# Machine-learning estimates for real and hypothetical materials (not calculations)

(116)-oriented Be2SiAs2Te surface [I-4m2, No. 119] / ML-r2SCAN+rVV10 / ionization potential 5.39 eV
(1-10)-oriented Be15VO16 surface [P1, No. 1] / ML-DFT-r2SCAN / ionization potential 2.83 eV
(001)-oriented Sr2MgSO6 surface [I4/m, No. 87] / ML-DFT-r2SCAN / ionization potential 4.31 eV
Zn2O2 [I41/acd], (112) surface / ML-DFT-r2SCAN / ionization potential 5.69 eV
Tl2SnSe3 [P-1], (121) surface / ML-r2SCAN+rVV10 / ionization potential 5.30 eV
(10-10)-oriented Ti2P4Se7O7 surface [P63/m, No. 176] / ML-r2SCAN+rVV10 / ionization potential 6.26 eV
(210)-oriented Be2PN3 surface [Pnma, No. 62] / ML-DFT-r2SCAN / ionization potential 6.30 eV
(100)-oriented K2BiNpO6 surface [Fm-3m, No. 225] / ML-DFT-r2SCAN / ionization potential 4.22 eV
(010)-oriented SrTm2S4 surface [Pna21, No. 33] / ML-r2SCAN+rVV10 (remark: 4f levels left out) / ionization potential 5.95 eV
LiSrGaN2 [P21/c], (10-1) surface / ML-DFT-r2SCAN / ionization potential 2.88 eV
(111)-oriented Li3YN2 surface [Ia-3, No. 206] / ML-r2SCAN+rVV10 / ionization potential 2.61 eV
(100)-oriented Sc2W2O7 surface [I41/a, No. 88] / ML-r2SCAN+U / ionization potential 4.25 eV
(0001)-oriented Sr6ScAl(BO3)6 surface [R-3, No. 148] / ML-DFT-r2SCAN / ionization potential 5.17 eV
(100)-oriented ScYO3 surface [Pnma, No. 62] / ML-DFT-r2SCAN / ionization potential 6.17 eV
Y4SbO4I [C2/m], (100) surface / ML-DFT-r2SCAN / ionization potential 3.18 eV
(10-1)-oriented RaSe2O5 surface [C2/c, No. 15] / ML-r2SCAN+U / ionization potential 6.22 eV